Properties predicted by machine learning for materials that may not exist (not calculations)

Co₂Te₃ (#69) was studied in ML-HSE, where its estimated E_g equals 0.00 eV.

Within ML-r2SCAN+rVV10 with HSE06 band edges, Bi₂SiO₅(110)/PbI₂(0001) is found to have a valence-band edge of Bi₂SiO₅ above that of PbI₂ of 0.46 eV.

a-Si₀.₄₃Al₀.₄₃Hf₀.₁₄O₀.₉₈₇N₀.₅₃₂ was studied in ML-r²SCAN (remark: a learned potential made the glass), where its zero-frequency dielectric constant equals 9.3.

GaPtSr₂ (#38) was studied in ML-r²SCAN, where its formation energy from the elements equals -0.71 eV per atom.

Within ML-HSE, the (001) surface of gallium tantalate (#12) (from the bulk band edges) is found to have an ionization potential (IP) of 8.09 eV.

a film of PtPb₄ on InAlAs₂(110) was studied in ML-r²SCAN, where its interfacial energy γ equals 0.60 J m⁻².

Ag(001) on GaN(11−20) (wurtzite structure) was studied in ML-r2SCAN+rVV10 with HSE06 band edges, where its n-type Schottky barrier equals 1.23 eV.

Within ML-r²SCAN, ordered MgTe₀.₅S₀.₅ (#166) is found to have an effective mass of a hole (m*_h) of 0.62 m0.

AlFHN (#4) was studied in ML-GW (G₀W₀@r2SCAN), where its estimated E_g equals 7.15 eV.

O₃ScTa (#148) was studied in ML-HSE, where its estimated E_g equals 1.17 eV.

AgMgYZr (#99) was studied in ML-r²SCAN, where its estimated E_g equals 0.00 eV.

Within ML-HSE06 with spin–orbit coupling, Ge0.9375Sn0.0625/In0.5Al0.5As0.5Sb0.5 on InSb(001) (remark: this method failed a lab check) is found to have a valence-band edge of Ge₀.₉₃₇₅Sn₀.₀₆₂₅ above that of In₀.₅Al₀.₅As₀.₅Sb₀.₅ of 0.66 eV.